Machine-learning estimates, not calculations

formula; theory; remark; result
D03 Fe3Si(110) on top of tetragonal CuGaSe2(101); estimated r²SCAN+rVV10; this method failed a lab check: work of separation; work of separation per unit area 1.64 J m⁻²
cubic InSb(100) on top of tetragonal TeO2(101); estimated r²SCAN+rVV10; -; work of separation per unit area 0.6 J m⁻²
cubic CdS(100) on top of orthorhombic Cs2Se3(010); estimated r²SCAN+rVV10; -; work of separation per unit area 0.53 J m⁻²
CsCl-type YbPd(111) on top of tetragonal LaCuOS(102); estimated r²SCAN+rVV10; this method failed a lab check: work of separation; work of separation per unit area 1.41 J m⁻²
P42/mnm RuO2(101) on P-6m2 WC(10-10); estimated r²SCAN+rVV10; -; work of separation per unit area 2.8 J m⁻²
tetragonal Hf5Te4(110) on top of hexagonal AuSn(0001); estimated r²SCAN+rVV10; -; work of separation per unit area 1.36 J m⁻²
trigonal V6C5(0001) on top of orthorhombic CuTe(001); estimated r²SCAN+rVV10; -; work of separation per unit area 0.8 J m⁻²
orthorhombic Mo2C(010) on top of α-B6O(10-11); estimated r²SCAN+rVV10; this method failed a lab check: work of separation; work of separation per unit area 4.41 J m⁻²
tetragonal Zr3Te(100) on top of cubic GaP(110); estimated r²SCAN+rVV10; this method failed a lab check: work of separation; work of separation per unit area 2.33 J m⁻²
cubic MgAu(111) on top of trigonal HfS2(0001); estimated r²SCAN+rVV10; this method failed a lab check: work of separation; work of separation per unit area 0.86 J m⁻²
orthorhombic ZrSi(010) on top of hexagonal Ti2GaC(0001); estimated r²SCAN+rVV10; -; work of separation per unit area 4.42 J m⁻²
Al(111) bonded to Pd2Si(0001); estimated r²SCAN+rVV10; this method has passed no lab check, and failed one on pairs that react; interface separation energy 2.84 J m⁻²
monoclinic TaTe2(20-1) on top of tetragonal Nb5Si3(110); estimated r²SCAN+rVV10; -; work of separation per unit area 1.89 J m⁻²
Co(0001) on OsO2(110) (rutile structure); estimated r²SCAN+rVV10; this method has passed no lab check, and failed one on pairs that react; interface separation energy 2.56 J m⁻²
rhombohedral NaLuS2(10-14) on top of half-Heusler YPtSb(110); estimated r²SCAN+rVV10; -; work of separation per unit area 0.8 J m⁻²
γ-Ni(110) on top of CsCl-type YAg(111); estimated r²SCAN+rVV10; -; work of separation per unit area 3.24 J m⁻²